## PtRh in contact with HfO₂
ML-r2SCAN results
remark: a learned potential made the glass; this method failed a lab check
EWF: 4.94 eV

## Ba₃Zr in contact with SiO₂
ML-r2SCAN results
remark: a learned potential made the glass; this method failed a lab check
EWF: 2.82 eV

## Lu₃Tl in contact with ZrO₂
ML-r2SCAN results
remark: a learned potential made the glass; this method failed a lab check
EWF: 3.57 eV

## crystalline Os₃Tc in contact with Al₂O₃
ML-r2SCAN results
remark: a learned potential made the glass; this method failed a lab check
EWF: 4.81 eV

## largely disordered IrHf in contact with Al₂O₃, interfacial oxygen 2 nm⁻²
ML-r2SCAN results
remark: a learned potential made the glass; this method failed a lab check
EWF: 3.85 eV

## Ti₃Ba in contact with ZrO₂
ML-r2SCAN results
remark: a learned potential made the glass; this method failed a lab check
EWF: 3.55 eV

## TiRu in contact with Al₂O₃, interfacial oxygen 2 nm⁻²
ML-r2SCAN results
remark: a learned potential made the glass; this method failed a lab check
EWF: 4.08 eV

## Zr3In on amorphous HfO2
ML-r2SCAN results
remark: a learned potential made the glass; this method failed a lab check
EWF: 3.52 eV

## Cu₃Os in contact with ZrO₂
ML-r2SCAN results
remark: a learned potential made the glass; this method failed a lab check
EWF: 4.09 eV

## Cu₃Tl in contact with HfSiO₄
ML-r2SCAN results
remark: a learned potential made the glass; this method failed a lab check
EWF: 4.21 eV

## Ir₃Ti in contact with HfO₂, interfacial oxygen 2 nm⁻²
ML-r2SCAN results
remark: a learned potential made the glass; this method failed a lab check
EWF: 4.68 eV

## IrBe in contact with SiO₂
ML-r2SCAN results
remark: a learned potential made the glass; this method failed a lab check
EWF: 4.34 eV